# Surrogate-model predictions for possibly hypothetical materials (not first-principles results)

Compound & Space group & Method & Modulus of rigidity (G) [GPa] \\
\hline
GaAlSe₃ & P3̄m1 & ML-r²SCAN+rVV10 & 20 \\
KLi₃ThO₄ & Pnma & ML-r²SCAN & 43 \\
Sc₄CuGa₃ & Pmm2 & ML-r²SCAN & 45 \\
TaNb₂Mo₃ & P3̄m1 & ML-r²SCAN & 79 \\
NaMg₅Ni₂O₈ & R3̄m & ML-r²SCAN+U & 105 \\
Mg₄Be₃Al₄PtRh₄ & Amm2 & ML-r²SCAN & 62 \\
Hf₂Ag₃Pt & P4mm & ML-r²SCAN & 54 \\
Y₃SZn₃Ge₂ & Fmm2 & ML-r²SCAN & 56 \\
Y₃Sb & P4₂/n & ML-r²SCAN+rVV10 & 33 \\
CuBi₂Te₃ & P4̄m2 & ML-r²SCAN & 12 \\
K3Ga3As12Si8 & Pm-3n & ML-r²SCAN & 32 \\
CaH(OH) & P4/nmm & ML-r²SCAN & 32 \\
V₁₆TeSe₁₅ & Fmm2 & ML-r²SCAN+rVV10 & 55 \\
Ba2NF & R-3m & ML-r²SCAN & 23 \\
Y₂CoAl₃ & R3̄m & ML-r²SCAN+rVV10 & 65 \\
Ti₂CTe & P6₃/mmc & ML-r²SCAN & 99 \\